Estimated by a model fitted to DFT

Hf0.5Zr0.5O2 in hafnia's polar orthorhombic form, with Hf and Zr in alternate (001) planes, Na_i-Na_i pair
functional: ML-HSE06
neutral-state association energy: 0.5 eV

wurtzite AlN [P63mc], nearest-neighbour configuration of a single N interstitial and Zn on the Al sublattice
functional: estimated HSE06
binding energy (positive if they attract) (between neutral defects): 2.41 eV

β-Si3N4, nearest-neighbour pair of the N monovacancy and the Na_i defect
functional: ML-predicted HSE06
defect-pair binding energy for v_N(+1) + Na_i(+1) → v_N–Na_i(+2): -0.13 eV

hexagonal La2O3, Y-on-La substitution and Ni substituting for La on neighbouring sites
functional: ML-estimated HSE06
binding energy (positive if they attract) (between neutral defects): 0.09 eV